Estimates from a network trained on simulations for possibly hypothetical materials.

Q: What does ML-r2SCAN with spin–orbit coupling give for triclinic Cs3Zn2AsO6 [P1]?
A: The spin-splitting parameter α of the valence band is 0.0742 eV Å.

Task: estimate the ML-r2SCAN with spin–orbit coupling result for orthorhombic RbTeO2(OH) [Pmmm].
Answer: spin-splitting parameter α of the valence band 0.0000 eV Å

Task: estimate the ML-r2SCAN with spin–orbit coupling result for orthorhombic Hf(OsN2)2 [Pbcn].
Answer: spin-splitting parameter α of the valence band 0.0000 eV Å

Q: What does ML-r2SCAN with spin–orbit coupling give for tetragonal Cs2NpTePtO9 [I4/mmm]?
A: The spin-splitting parameter α of the valence band is 0.0000 eV Å.

Task: estimate the ML-r2SCAN with spin–orbit coupling result for Sr2LaBiSe4 [P2/m].
Answer: spin-splitting parameter α of the valence band 0.0000 eV Å

Task: estimate the ML-r2SCAN with spin–orbit coupling result for Cd2SeBr6 [R-3].
Answer: spin-splitting parameter α of the valence band 0.0000 eV Å

Task: estimate the ML-r2SCAN with spin–orbit coupling result for triclinic PbSiB2S6 [P1].
Answer: spin-splitting parameter α of the valence band 0.1205 eV Å

Task: estimate the ML-r2SCAN with spin–orbit coupling result for monoclinic Cs2Rb3IO6 [C2/m].
Answer: spin-splitting parameter α of the valence band 0.0000 eV Å